Estimated by a model fitted to DFT

compound, space group, case, theory, remark, result
HfO2, Pca21, "N on O's site next to interstitial vanadium (V, which isn't a vacancy)", ML-estimated HSE06, shallow levels aren't counted, (3−/4−) defect level above the top of the valence band 5.9 eV
silicon carbide, "P6_3mc, no. 186", "vacancy-assisted diffusion of substitutional Mo on Si sites, 4H, doubly positive", surrogate HSE06, -, migration barrier 5.57 eV